Estimated by a model fitted to DFT

| compound | functional | remark | W_sep [J m-2] |
|---|---|---|---|
| Pm-3n Nb3Te(111)/P-3m1 HfS2(0001) interface | ML-estimated r²SCAN+rVV10 | this method failed a lab check: work of separation | 1.72 |
| Pm-3n Mo3Ga(110)/P21/m ZrS3(001) interface | ML-estimated r²SCAN+rVV10 | this method failed a lab check: work of separation | 2.28 |
| Cmcm SnSe(010)/Pa-3 PtAs2(100) interface | ML-estimated r²SCAN+rVV10 | - | 0.76 |
| Pnma BaI2(001)/P312 SrGeTeO6(11-20) interface | ML-estimated r²SCAN+rVV10 | - | 0.69 |
| P63/mmc Mo2GaC(0001)/Pm-3m TiRu(110) interface | ML-estimated r²SCAN+rVV10 | - | 5.36 |
| P42/mnm IrO2(110) on Pm-3m CoGa(111) | ML-estimated r²SCAN+rVV10 | - | 3.03 |
| P63/mmc RhTe(10-10)/Pnma LaFeO3(100) interface | ML-estimated r²SCAN+rVV10 | this method failed a lab check: work of separation | 0.47 |
| C2/m Nb2Se(100)/P-3m1 Co2AlSi2(11-20) interface | ML-estimated r²SCAN+rVV10 | - | 2.42 |
| Fm-3m ZrC(100)/R-3m KBiS2(11-20) interface | ML-estimated r²SCAN+rVV10 | this method failed a lab check: work of separation | 0.65 |
| P63/mmc MoS2(0001)/I-42d CaGeN2(100) interface | ML-estimated r²SCAN+rVV10 | - | 0.76 |
| I4/mmm MoSi2(001)/Pm-3n V3Si(100) interface | ML-estimated r²SCAN+rVV10 | - | 4.45 |
| Pnma Ni2Si(100)/P63/mmc Ru(10-10) interface | ML-estimated r²SCAN+rVV10 | - | 4.51 |